ML estimates

With ML-r2SCAN+rVV10, we obtain for Mo₁₀H₁₁ClSe₄S (P2₁, No. 4) an electron effective mass m* of 3 mₑ. With ML-r2SCAN, we obtain for the largely disordered Al₃Cu/amorphous Al₂O₃ interface, with 4.5 O/nm² at the interface (remark: a learned potential made the glass; this method failed a lab check) a Φm,eff of 3.5 eV. With ML-r2SCAN+rVV10, we obtain for BL VIrTe₄ (remark: this method failed a lab check) a work of adhesion (Wad) of 0.41 J m-2. Calculations on Sc3Cu2Sn6O14 (Fm-3m) with ML-r2SCAN yield a K0 of 134 GPa. Calculations on cobalt ruthenium silicide (CoRuSi₂) (P2₁, No. 4) with ML-r2SCAN yield a K0 of 228 GPa. With ML-r2SCAN+U, we obtain for CaV(AsO₄)₂ (C2/m, No. 12) an electron effective mass m* of 8 mₑ. With ML-r2SCAN with HSE06 band edges, we obtain for an Al substitutional on Si in ordered Ge₀.₅Si₀.₅ (F4̄3m, No. 216) (remark: further charges may be stable) a (-1/0) charge transition level above the VBM of 0.0 eV. Calculations on the (311) surface plane of YNdO₂Se (Cmc2₁, No. 36) (from the bulk band edges) with ML-HSE06 (remark: 4f levels left out) yield an ionization energy of 5.3 eV. With ML-r2SCAN+rVV10, we obtain for cubic Cu₃Au(111) covered by cubic Nb₃Pt(111), coincidence cell 4 (remark: this method failed a lab check) an ideal work of separation (W_sep) of 3.5 J m-2. Calculations on barium silver manganese oxide (BaAg₄Mn₆O₁₅) (Im3̄m, No. 229) with ML-HSE06 yield an estimated electronic band gap of 0.4 eV. Calculations on the (112) surface plane of intermetallic Al₂Fe₂Au (Immm, No. 71) with ML-r2SCAN yield a surface energy of 1.4 J m-2. Calculations on the (01-12) surface of Sr2AuGa (R3m) with ML-r2SCAN+rVV10 yield a surface energy of 0.6 J m-2.